Surrogate-model predictions for possibly hypothetical materials (not first-principles results):

ML-r2SCAN with HSE06 band edges run on Cu2HgGeSeS3 [Cm, #8], Sb_Ge (remark: further charges may be stable) finished: (+/0) level relative to the valence band maximum = 0.86 eV
ML-r²SCAN run on Sr5Ir6O18 [Im-3, #204] finished: room-temperature resistivity = 145 μΩ-cm
ML-r²SCAN run on TlW on amorphous SiO2 (remark: a learned potential made the glass; this method failed a lab check) finished: effective work function of the metal on the dielectric = 3.84 eV
ML-r²SCAN run on TaPd electrode on SiO2 (remark: a learned potential made the glass; this method failed a lab check) finished: effective work function of the metal on the dielectric = 4.36 eV